Properties predicted by machine learning (not simulated directly).

[ML-HSE06] Be2SbP3 [#36]: predicted bandgap energy = 1.47 eV
[ML-G0W0 with spin-orbit coupling] Li19Be3Al2GaAg2O18 [#2]: predicted bandgap energy = 5.13 eV
[ML-DD-RSH-CAM with spin-orbit coupling] K2Pu2ZrZn6Se13 [#9]: predicted bandgap energy = 1.69 eV
[ML-HSE06] C11H19As3S3 [#1]: predicted bandgap energy = 3.62 eV
[ML-HSE06] LiSr3OsO6 [#15]: predicted bandgap energy = 2.79 eV
[ML-HSE06] VNS [Pmmn]: predicted bandgap energy = 0.07 eV
[ML-G0W0 with spin-orbit coupling] CaMg3Te4 [#164]: predicted bandgap energy = 2.90 eV
[ML-HSE06] LuGaGe [#43]: predicted bandgap energy = 0.00 eV
[ML-HSE06] Lu2ZnSe4 [#186]: predicted bandgap energy = 1.91 eV
[ML-evGW0] Ca3TiAl3Si2O12F3 [#109]: predicted bandgap energy = 7.19 eV
[ML-HSE06+D3] BiTl2O5 [#7]: predicted bandgap energy = 0.44 eV
[ML-HSE06] CsKAgSb [#11]: predicted bandgap energy = 1.69 eV